ML-r²SCAN+rVV10 predicts that amorphous Ta47Ga29B24 oxide (remark: a learned potential made the glass) has a density ρ of 5.81 g/cm^3.
ML-r²SCAN+rVV10 gives a-LaHfCaON (24.2 at.% La, 10.1 at.% Hf, 6.1 at.% Ca, 53.7 at.% O and 6 at.% N) (remark: a learned potential made the glass) a density ρ of 6.58 g/cm^3.
ML-r²SCAN predicts that Co–Zr–B amorphous alloy (69 at.% Co, 14 at.% Zr and 17 at.% B) (remark: a learned potential made the glass) has a density ρ of 8.04 g/cm^3.
ML-r²SCAN+rVV10 predicts that amorphous tellurium zinc strontium oxide (Zn/(Te+Zn+Sr) = 0.28, Sr/(Te+Zn+Sr) = 0.05) (remark: a learned potential made the glass) has a density ρ of 5.48 g/cm^3.
ML-r²SCAN+rVV10 predicts that amorphous tellurium zirconium tantalum oxide (Zr/(Te+Zr+Ta) = 0.35, Ta/(Te+Zr+Ta) = 0.09) (remark: a learned potential made the glass) has a density ρ of 5.53 g/cm^3.
ML-r²SCAN+rVV10 gives amorphous indium gallium aluminum oxide (In0.73Ga0.21Al0.06O1.5) (remark: a learned potential made the glass) a density ρ of 6.40 g/cm^3.
ML-r²SCAN+rVV10 predicts that amorphous hafnium yttrium niobium zirconium oxide (Y/(Hf+Y+Nb+Zr) = 0.19, Nb/(Hf+Y+Nb+Zr) = 0.1, Zr/(Hf+Y+Nb+Zr) = 0.06) (remark: a learned potential made the glass) has a density ρ of 8.00 g/cm^3.
ML-r²SCAN+rVV10 predicts that amorphous aluminum germanium boron silicon oxide (Ge/(Al+Ge+B+Si) = 0.26, B/(Al+Ge+B+Si) = 0.21, Si/(Al+Ge+B+Si) = 0.08) (remark: a learned potential made the glass) has a density ρ of 3.15 g/cm^3.
ML-r²SCAN predicts that Mo–Zr–Nb amorphous alloy (52 at.% Mo, 29 at.% Zr and 19 at.% Nb) (remark: a learned potential made the glass) has a density ρ of 8.42 g/cm^3.
ML-r²SCAN+rVV10 predicts that amorphous As41In29S30 (remark: a learned potential made the glass) has a density ρ of 4.94 g/cm^3.
ML-r²SCAN+rVV10 gives amorphous phosphorus zirconium silicon oxide (P/(P+Zr+Si) = 0.45, Si/(P+Zr+Si) = 0.09) (remark: a learned potential made the glass) a density ρ of 3.64 g/cm^3.
ML-r²SCAN+rVV10 predicts that amorphous As8Te68S24 (remark: a learned potential made the glass) has a density ρ of 5.04 g/cm^3.